Estimates, from a fitted model

Columns: ML-estimated tensile modulus [GPa]; ML-estimated bulk modulus [GPa]; ML-estimated volume per atom [Å³]; ML-estimated Debye characteristic temperature [K]; ML-estimated thermal conductivity κ [W/mK]
Be2.99Cd0.01As2 126 83 14.31 476 12.8
V2AlC0.2N0.8 280 182 11.67 628 16.5
O4SbTm 183 166 12.36 423 5.5
YTbYbLuSi4O14 (C2/m, No. 12) 185 152 12.83 492 4.05
CMgNi2 149 143 10.97 367 21.5
V5B2P 396 230 11.01 732 32.1
Hf0.58Dy0.42 89 68 26.0 195 12.3
Zr2SnB 163 122 18.42 356 27.7
KCo2Cu9 103 96 13.85 291 41.7
HfPrTaTiNbC5 360 209 12.69 516 15.7
CaYNaTe3 47.3 32.5 31.3 202 1.44
V0.97Ti0.03C 447 278 9.34 927 35.4
Re0.75Ir0.25SbTe 105 78 24.0 214 3.21
BaCd5P4 74 55 23.8 253 2.02
Pd0.63Rh0.37 214 215 14.35 358 83
zirconium monogermanide (ZrGe) 192 130 18.64 416 16.2